These calculated values have been blurred a little, so none is exact

When an empty Al lattice site paired with a single Ga atom replacing Al at nearest-neighbour distance in wurtzite AlN is calculated with approximate HSE06 (remark: Ga_Al–v_Al can rearrange into a lower defect; v_Al can rearrange into a lower defect), the binding energy (positive if they attract) (Fermi level at mid-gap) is 0.01 eV.